# Neural-network predictions for known or invented materials (not first-principles results)

ML-DFT-r2SCAN predicts that Ta2NbIn [P4/mmm, #123] has a lowest plasma frequency of 3.3 eV.
ML-r2SCAN+SOC gives K2Sn(C2O4)2 [C2/c, #15] a conduction spin splitting of 0 meV.
ML-DFT-r2SCAN gives Zn4Ni9Pt8 [R-3, #148] a cohesive energy with spin-orbit coupling of 4.4 eV/atom.
ML-r2SCAN+rVV10 predicts that Rb2Ba4Sn3O8 [P-3m1] has a distance to the next conduction band of 0.5 eV.
ML-DFT-r2SCAN predicts that Co2TiZnN [P4/mmm, #123] has an interband ε2 (1 eV) of 23.
ML-r2SCAN+rVV10 with HSE06 band edges gives O on Cl's site in Cs2NaErCl6 [Fm-3m] (remark: further charges may be stable; 4f levels left out) a transition level below conduction band (0/-1) of 4.3 eV.
ML-DFT-r2SCAN predicts that Mn3Al2Cu4Te8 [I-42d] has a hole mass (in the ab plane) of 0.9 m_e.
ML-r2SCAN+U gives CuRh2Fe3(PS4)6 [R3, #146] a volume of 21 Å³ per atom.
ML-DFT-HSE06 predicts that HfV3O8 [Cmmm] has a lead of parallel spins over the best other order of 2 meV per magnetic atom.
ML-DFT-r2SCAN predicts that Ca5HfSc2Ga4Pd2 [P4/mmm, #123] has a permittivity at 633 nm (ε2) of 18.
ML-r2SCAN+rVV10 gives cubic SrTiO3(100) with a cubic BaSnO3(100) overlayer a shortest distance across of 2.0 Å.
ML-DFT-r2SCAN gives Nb2ZrN [Pnna, #52] a reflectance (650 nm) of 56 %.
ML-DFT-r2SCAN gives Ta2NiSn [Amm2, #38] a reflectance (633 nm) of 52 %.
ML-DFT-r2SCAN gives Ti3Ga [I4/mmm, #139] an elastic constant (C13) of 85 GPa.
ML-DFT-r2SCAN predicts that LaPt4ZnAl2 [R-3m, #166] has a hydrostatic bulk modulus of 136 GPa.
ML-DFT-r2SCAN predicts that PtBiS [Pca21, #29] has a width of hyperbolic range of 0.00 eV.